Estimates from a network trained on simulations for possibly hypothetical materials.

ML-r²SCAN+rVV10 run on amorphous La70Hf23Te4Pb3 oxide (remark: a learned potential made the glass) finished: elastic modulus = 85 GPa
ML-r2SCAN run on PdZnLa2O6 (No. 148) finished: me* = 1.3 m₀
ML-r2SCAN run on ZnS(001) covered by CaAl2 finished: areal energy density of the interface = -0.9 J m⁻²
ML-r²SCAN with HSE06 band edges run on ordered In1.5Al0.5O3 (No. 148), fluorine dopant on an oxygen site (remark: further charges may be stable) finished: donor level (0/+) above Ev = 3.3 eV
ML-HSE06 run on Pt2La5O12 (No. 12) finished: predicted band gap Eg = 0.0 eV
ML-HSE06 run on C8H10CoN4O6S2 (No. 2) finished: optical dielectric constant = 3.0
ML-r2SCAN run on Ti4Ba3RaO12 (No. 123) finished: me* = 0.7 m₀
ML-RPBE run on PdCuSi(10-10) surface (No. 189) finished: adsorption energy of OH calculated with the RPBE functional = -0.5 eV
ML-r2SCAN run on WGaAlLa3N7 (No. 1) finished: shear modulus = 53 GPa
ML-HSE06 on a learned potential's paths run on lanthanum tantalate (LaTaO4) (No. 12), V_{O} migration, ion charge: -2, path: the easiest finished: migration barrier = 0.5 eV
ML-r²SCAN+rVV10 run on Ni7CrAs2Te2(110) surface (No. 139) finished: specific surface energy = 1.1 J m⁻²
ML-r²SCAN+rVV10 run on rutile IrO2(101)/bcc Li(110) interface (remark: this method failed a lab check) finished: work of separation = 3.7 J m⁻²
ML-r2SCAN run on non-crystalline Si21.3Ti13.1O59N6.6 (remark: a learned potential made the glass) finished: predicted gap with tail states = 2.5 eV
ML-r²SCAN+rVV10 run on F-43m InSb(110) on I41/a SrWO4(112) (remark: this method failed a lab check) finished: work of separation = 0.4 J m⁻²
ML-r2SCAN run on ZnGa3Zr4 (No. 29) finished: plasma frequency ωp = 3.1 eV
ML-r2SCAN run on Ta2Pr3N6 (No. 139) (remark: 4f levels left out) finished: predicted band gap Eg = 0.0 eV
ML-r2SCAN run on Mg4IrSi (F-43m) finished: ΔEf = -0.3 eV/atom
an ML model of the study of adsorption in HSE06+D4 (starting from r²SCAN's structures) run on BaIrInGe (P4/nmm), (100) surface finished: Cl adsorption energy (HSE06+D4) = -2.4 eV
ML-PBEsol run on AuNiLa (No. 62) finished: bulk modulus B0 = 96 GPa
ML-r²SCAN+rVV10 with HSE06 band edges run on Pnma SrIn2O4(001) on P3121 Se(10-10), fit 2 finished: valence band offset Ev(SrIn2O4) − Ev(Se) = -1.7 eV
ML-HSE06 run on Mn8Fe12B5As10 (Cmmm) finished: predicted band gap Eg = 0.0 eV
ML-HSE06 + spin-orbit coupling run on Zn0.6875Cd0.3125Se/Zn0.8125Cd0.125Mg0.0625Se on Ge(110) (remark: this method failed a lab check) finished: conduction band offset Ec(Zn0.8125Cd0.125Mg0.0625Se) − Ec(Zn0.6875Cd0.3125Se) = 0.2 eV
ML-r2SCAN run on Al15Mg4O24 (No. 12) finished: ΔEf = -3.1 eV/atom
ML-r2SCAN run on F in Ag at 700 K finished: free energy of grain boundary segregation = -0.6 eV
ML-r²SCAN+rVV10 run on Sc2CdSiN4 (No. 7) finished: bulk modulus B0 = 166 GPa
ML-r²SCAN with HSE06's shift run on non-crystalline Hf17.3Al12Zr6O64.7 (remark: a learned potential made the glass; this method failed a lab check) finished: predicted Tauc band gap = 5.5 eV
ML-r²SCAN+rVV10 run on Zn7Al7Na3Si7P22 (No. 8), 300 K finished: lattice thermal conductivity without isotope scattering = 4 W m⁻¹ K⁻¹
ML-r2SCAN run on non-crystalline Ta14.9Al9.1Si8.4O67.6 (remark: a learned potential made the glass) finished: formation energy per atom (ΔEf) = -3.0 eV/atom
ML-r2SCAN run on non-crystalline Al23B15.1La3.8O48.8N9.3 (remark: a learned potential made the glass) finished: static relative permittivity εr = 9
ML-r²SCAN+rVV10 run on Bi2Ag2Rb3Cs (No. 6) finished: me* = 0.3 m₀
ML-r2SCAN run on Pt2Y2S7 (No. 227) finished: me* = 0.4 m₀
an ML model of a dielectric-dependent hybrid + spin-orbit coupling run on BaSn0.75Ti0.25O3/Sr0.5Ca0.5Zr0.5Hf0.5O3 on BaSn0.25Ge0.75O3(001) (remark: this method failed a lab check) finished: conduction band offset Ec(Sr0.5Ca0.5Zr0.5Hf0.5O3) − Ec(BaSn0.75Ti0.25O3) = 1.5 eV